Surrogate-model predictions

ceria (CeO2) in Fm-3m, Cu on Ce's site next to a vacancy of Ce; surrogate HSE06; E_b (positive if bound) for (Cu(Ce)–V(Ce))⁻⁷ from Cu(Ce)⁻³ + V(Ce)⁻⁴ -0.84 eV
4H-SiC in P63mc, Cr on Si's site next to N on Si's site; ML-predicted HSE06; E_b (positive if bound) for neutral defects 0.74 eV
wurtzite GaN in P63mc, Br on N's site next to interstitial Ga; ML-HSE06; E_b (positive if bound) for (Br(N)–Ga(i))⁺⁵ from Br(N)⁺² + Ga(i)⁺³ -2.12 eV
quartz (silicon dioxide) in P3221, C–Cd complex (C(O)–Cd(Si)); ML-predicted HSE06; E_b (positive if bound) for (C(O)–Cd(Si))⁰ from C(O)⁰ + Cd(Si)⁰ 5.35 eV